Calculated results with some random noise added

Formula; Symmetry; System; Method; 0/-2 thermodynamic level below the CBM [eV]
monoclinic HfO2; P21/c; single Sn atom replacing Hf next to Mg on the Hf sublattice; approximate HSE06; 4.36